Estimates from a network trained on simulations for real and hypothetical materials (not calculations):

Within ML-r²SCAN, Pd3 Zn22 in C2/m is found to have a formation energy of -0.2 eV/atom.
V₃Pt in contact with amorphous HfO₂ was studied in ML-r²SCAN (remark: a learned potential made the glass), where its unrelaxed work of separation equals 3.2 J/m².
Within ML-r²SCAN, AgHfO2F in I4/mcm is found to have an electronic permittivity by r2SCAN of 4.3.
Within ML-r2SCAN with hybrid band edges, GaN with an amorphous Y₀.₆La₀.₄O₁.₂₉N₀.₁₄ overlayer (remark: a learned potential made the glass; this method failed a lab check) is found to have an electron barrier of 1.3 eV.
V_Se[0] in Li4 Ru4 Se13 in R3̄m (Se-rich chemical potentials) was studied in ML-r²SCAN, where its formation energy equals 1.0 eV.
Within ML-r2SCAN+rVV10, the (101) face of sodium cyanate (NaOCN) in P2₁/m is found to have a surface energy of 0.3 J/m2.
The (111) face of germanium monoxide (GeO) in P2₁/c (from the bulk band edges) was studied in ML-r²SCAN, where its ionization potential equals 5.0 eV.
Within ML-r²SCAN, a Ga24 Hf1 O48 Pb5(101) slab in P2/m is found to have an ionization potential of 7.6 eV.
the IrNiS₄ bilayer was studied in ML-r2SCAN+rVV10 (remark: this method failed a lab check), where its work of separation equals 0.65 J/m².
Rh4 Si2 Zr1 in Pnma was studied in ML-r²SCAN, where its bulk modulus equals 223 GPa.
Within ML-r²SCAN, the (010) surface of Au6ZnSn in C2/m is found to have a work function of 4.8 eV.
Within ML-r²SCAN, Zr18Ti5Mo3Co2 in P-6m2 is found to have a shear modulus of 35 GPa.
Within ML-r2SCAN with hybrid band edges, 1L MoTe₂ with an amorphous V₀.₆B₀.₄O₂.₁ overlayer (remark: a learned potential made the glass; this method failed a lab check) is found to have an electron barrier of 0.0 eV.
Within ML-r²SCAN, LaY3AlS2O3 in Immm is found to have a bulk modulus of 99 GPa.
Within ML-r2SCAN+rVV10, Na2 Ni1 S1 Se3 Sn1 in Cm is found to have an estimated band gap of 0.8 eV.
pyrochlore samarium zirconate was studied in ML-r²SCAN, where its bulk modulus equals 177 GPa.